Calculated results with some random noise added

Within approximate HSE06, the N_O-Sr_Hf pair in HfO2 [Pca21] (remark: the host may rearrange around N_O–Sr_Hf(+5); N_O–Sr_Hf(+5) may not be converged; the host may rearrange around N_O–Sr_Hf(+3)) is found to have a location of ε(+5/+3) above the valence band edge of 0.78 eV.